Estimates for ideal, clean interfaces

Q: What does ML-predicted r2SCAN+rVV10 give for Pm-3m ScF3(100)/I4/mcm KN3(112)?
A: The work of separation W_sep is 0.88 J/m^2.

Task: estimate the ML-predicted r2SCAN+rVV10 result for P6/mmm YSi2(10-11)/I-42d MgGeP2(110) (remark: this method failed a lab check: work of separation).
Answer: work of separation W_sep 1.17 J/m^2